These calculated values have been blurred a little, so none is exact.

The approximate HSE06 value of the three-dimensional migration energy for diffusion of Ga-site Fe via Ga vacancies in gallium arsenide (GaAs) (3- charge state, unpaired electrons: 5) is about 1.91 eV.
For C migration by the interstitial mechanism in Au (Fm-3m, fcc), approximate r2SCAN gives the three-dimensional migration energy as about 0.4 eV.
The three-dimensional migration energy for Cl migration by the interstitial mechanism in ZnSe (F-43m, zinc-blende, charge +1), according to approximate r2SCAN, is about 0.80 eV.
Based on approximate r2SCAN, the E_m (along [1 2 0] and possibly other directions) for diffusion of Si-site As via Si vacancies in 4H-SiC (1+ charge state) (remark: The program warned of excitonic_instability at the lowest form or on the highest hop, so an electronic state may not be the lowest; At the highest saddle the closed shell isn't the lowest electronic state; If the spin changes on the way, to 2 unpaired electrons, the barrier in r2SCAN could be as low as 5.51 eV) is estimated at 5.90 eV.
The E_mig within the (0 0 1) plane for diffusion of Al-site Ga via Al vacancies in aluminum nitride (AlN) (3- charge state), according to approximate HSE06, is 2.61 eV.
Note that the approximate HSE06 migration energy along [0 0 1] for Si migration by the interstitial mechanism in TiO2 (P42/mnm, rutile, charge +4) is 0.18 eV.
If you need the E_mig within the (0 0 1) plane for La migration by the interstitial mechanism in GaN (P63mc, wurtzite, charge +3) (remark: In r2SCAN a form with the displaced host atom further from the guest, or the host further rearranged, lies up to 0.8 eV below the lowest compact form), approximate HSE06 gives about 0.80 eV.
Estimated E_mig within the (0 0 1) plane for diffusion of O-site Cl via O vacancies in rhombohedral LiTaO3 (3+ charge state) (remark: The guest and the vacancy have formal charges of one sign, so they may repel, and be kept together only by the definition) (approximate HSE06): 1.73 eV.
